# Values estimated by a neural network for real and hypothetical materials

Compound, Symmetry, Case, Method, Valence band maximum below the vacuum level [eV]
BiZn2VO6, P-1, "(001) surface, from the bulk band edges", ML-r2SCAN meta-GGA, 7.27
MgGeO3, P63/mmc, "(20-23) surface, from the bulk band edges", ML-r2SCAN meta-GGA, 7.56
BeS2C2N2 (0 0 1) surface, P-4m2, from the bulk band edges, ML-r2SCAN meta-GGA, 6.05
strontium hafnium sulfide (1 0 0) surface, Pnma, from the bulk band edges, ML-HSE06 hybrid DFT, 6.79
Ba2CoO4, Pnma, "(100) surface, from the bulk band edges", ML-r²SCAN+U, 4.15
Hg2Zn3Be4Te9 (0 1 0) surface, Cc, from the bulk band edges, ML-HSE06 hybrid DFT, 5.42
K2Co(ZrO3)2·4H2O (1 0 0) surface, P2_1/c, from the bulk band edges, ML-r²SCAN+U+rVV10, 4.56
ZnTl2O4, Fd-3m, "(110) surface, from the bulk band edges", ML-r2SCAN meta-GGA, 6.48